Estimated by a model fitted to DFT

Within ML-estimated HSE06, the Fe-on-Al substitution next to a single Si atom replacing Al in wurtzite AlN (P63mc) (remark: shallow levels aren't counted) is found to have a E_C − ε(+1/0) of 2.86 eV. Within estimated HSE06, the C_O-Cl_i pair in monoclinic ZrO2 (P21/c) (remark: shallow levels aren't counted) is found to have a ε(-2/-3) referenced to the valence band edge of 4.26 eV.